Machine-learning estimates, not calculations

Formula; Method; Remark; Work of interfacial separation [J/m^2]
I4/mcm Hf2Si(101) on P-3m1 SrMg2N2(0001); estimated r²SCAN+rVV10; this method failed a lab check: work of separation; 2.11
P63/mmc Os(10-11) on P63/mmc Ru(0001); estimated r²SCAN+rVV10; -; 6.25